Estimated by a model fitted to DFT

## zincite (ZnO), pair made of Ga replacing Zn and Ga replacing O
surrogate HSE results
remark: shallow levels aren't counted
transition level above valence band (+4/+2): 0.46 eV

## anatase TiO2, pair made of Nb replacing Ti and In replacing Ti
ML-HSE results
remark: shallow levels aren't counted
transition level above valence band (+2/+1): 0.62 eV

## cubic Y2O3, pair made of an interstitial Na atom and Si replacing Y
ML-HSE results
remark: shallow levels aren't counted
transition level above valence band (+3/+2): 0.43 eV

## beta-Ga2O3 in C2/m, monoclinic, pair made of Mo replacing Ga and Cu replacing Ga
ML-estimated HSE results
remark: shallow levels aren't counted
transition level above valence band (-1/-2): 4 eV

## hafnon (HfSiO4), pair made of an interstitial F atom and La replacing Hf
estimated HSE results
remark: shallow levels aren't counted
transition level above valence band (-1/-2): 2.05 eV

## monoclinic ZrO2, pair made of an interstitial Be atom and F replacing O
ML-HSE results
remark: shallow levels aren't counted
transition level above valence band (+1/-1): 4.84 eV

## wurtzite BeO, pair made of an interstitial Cu atom and Zn replacing Be
ML-predicted HSE results
remark: shallow levels aren't counted
transition level above valence band (+1/-1): 6.91 eV

## InGaZnO4 in P2/m, monoclinic, pair made of an interstitial Mn atom and Ca replacing Zn, ordered mixed crystal
ML-predicted HSE results
remark: shallow levels aren't counted
transition level above valence band (+4/+3): 0.41 eV